{"compound": "Ba3Sn4O12", "space_group": "Im-3m", "method": "ML-DFT-r2SCAN", "resistivity at 300 K [μΩ cm]": 53}
{"compound": "Ba5Nb4Sb4O19", "space_group": "No. 229", "method": "ML-DFT-r2SCAN", "resistivity at 300 K [μΩ cm]": 40}
{"compound": "SmZr3Ta4N10", "space_group": "No. 25", "method": "ML-DFT-r2SCAN", "resistivity at 300 K [μΩ cm]": 78}
{"compound": "Ce3C2N", "space_group": "No. 164", "method": "ML-DFT-PBEsol", "resistivity at 300 K [μΩ cm]": 77}
{"compound": "YGeSi", "space_group": "No. 63", "method": "ML-DFT-PBEsol", "resistivity at 300 K [μΩ cm]": 18}
{"compound": "MoPtGe2", "space_group": "No. 129", "method": "ML-PBEsol + SOC", "resistivity at 300 K [μΩ cm]": 43}
{"compound": "Lu3O", "space_group": "No. 182", "method": "ML-DFT-r2SCAN", "resistivity at 300 K [μΩ cm]": 91}
{"compound": "Zr2TaN3", "space_group": "P63/mmc", "method": "ML-DFT-r2SCAN", "resistivity at 300 K [μΩ cm]": 37}
{"compound": "TaReB", "space_group": "No. 63", "method": "ML-PBEsol + SOC", "resistivity at 300 K [μΩ cm]": 22}
{"compound": "Ba3MgFe6H20", "space_group": "No. 51", "method": "ML-DFT-PBEsol", "resistivity at 300 K [μΩ cm]": 72}
{"compound": "RuRh3Be16Al4", "space_group": "P-43m", "method": "ML-DFT-PBEsol", "resistivity at 300 K [μΩ cm]": 19}
{"compound": "Sc10TaSi4C4", "space_group": "No. 124", "method": "ML-DFT-r2SCAN", "resistivity at 300 K [μΩ cm]": 91}